Estimates, from a fitted model

For each compound: ML-estimated highest Raman-active frequency [cm⁻¹]; ML-estimated ΔH_f [eV per atom]; ML-estimated mean atomic volume [Å³/atom]; ML-estimated polycrystalline bulk modulus [gigapascals]; ML-estimated melting point [K]
ClCoO is 723 -1.01 15.7 38.0 960
Er2H2La2O19Se5 is 1262 -2.05 13.6 78 1200
Fe3Gd2O7 is 704 -2.61 12.2 155 1900
BaBr6CuK2O12 is 813 -0.76 18.1 24.0 690
KCSe0.4S0.6N is 2080 -0.44 22 14.4 520
LiTeCN is 2208 -0.15 23 15.3 580
C2MoSc2 is 739 -0.62 13.2 174 2300
C2Ga is 1732 0.35 13.3 74 1300
PrOF is 439 -4.16 15.2 122 2300
Al1.6Pr0.4O3 is 914 -3.55 11.6 141 2100
PdSiP is 497 -0.47 16.0 121 1300
La7Er3Mo2O21 is 789 -3.47 14.5 125 2100
As2CaHf is 231 -1.25 23 77 2200
W0.97Ir0.03O3 is 1036 -2.14 13.9 115 1600
PbS3 is 490 -0.32 24 28.1 920
CaGa2P4Sr2 is 361 -1.00 23 56 1600
Eu2Pt2O7 is 645 -2.00 12.3 197 1900
GeH4Mn2O6 is 2447 -1.61 9.6 77 970
CsTaGe3O9 is 990 -2.27 16.1 71 1700
Be3Cd4O12SeTi3 is 888 -2.45 13.0 124 1600
Br3K is 238 -1.05 34 9.4 460
Na8CeO6 (R-3) is 478 -2.02 14.2 57 1300
B4DyZr (P6/mmm) is 775 -0.94 11.0 203 2900
In2Ni3O12Sn3 is 721 -1.73 11.5 176 1900
FeSe0.3S0.7 is 364 -0.49 17.0 46.9 1300
AsInNi2O6 is 789 -1.54 10.9 167 1800
BrCdO5Rb3 is 682 -1.20 19.9 30.6 940
F15NdPt3 is 673 -2.00 14.2 29.1 690
Ge2Na2Se6Sr is 326 -0.99 27 24.9 910
GaP0.5Sb0.5 is 357 -0.35 24 73 1100
Cs2S3Te is 401 -0.89 36 13.1 800
MoS0.5O1.5 is 698 -1.77 12.6 151 1700